Output of a DFT surrogate (not first-principles results)

compound & space group & system & functional & remark & transition level above valence band (+1/0) [eV] \\
\hline
CuInZrSe3 & Cmcm & Mg on Cu's site & ML-DD-RSH-CAM & further charges may be stable & 0.78 \\
ScAlCO & P63mc & Zr on Sc's site & ML-r2SCAN with HSE06 band edges & further charges may be stable & 1.98 \\
Bi2Te2Se & R-3m & Cl on Se's site & ML-HSE06 & further charges may be stable & 0.72 \\
YNa$_3$Si$_2$O$_7$ & P6$_3$, no. 173 & Fe at the Si position (Fe$_{Si}$) & ML-HSE06 & further charges may be stable & 1.04 \\